ML-DFT-r2SCAN gives Zr6BiTe3Ru (P-62m) a resistivity times mean free path along best axis of 15.3 ×10⁻¹⁶ Ω m².
ML-DFT-HSE06 gives PrZn$_3$P$_3$ (P6$_3$/mmc, hexagonal) a reflectance below the gap of 0.294.
ML-r2SCAN+rVV10 gives CsHg$_2$InCl$_6$ (R3, rhombohedral) an electron mass (along c) of 0.59 m_e.
ML-DFT-r2SCAN predicts that Mo$_3$V (P4/nmm, tetragonal) has a magnetisation of 0.020 T.
ML-DFT-r2SCAN gives La$_2$OsO$_5$ (P2$_1$3, cubic) (at 300 K) a lattice thermal conductivity in 100 nm grains of 1.65 W/(m K).
ML-DFT-PBEsol gives SrTi2Pt2 (I4/mmm) a states at Fermi level of 0.71 per eV per atom.
ML-DFT-r2SCAN predicts that Si$_4$PdAu$_5$ (C2/m, monoclinic) has an interband ε2 (1.5 eV) of 27.6.
ML-DFT-r2SCAN gives NaSrLaH6 (P-6) a hole density of states mass of 3.39 m_e.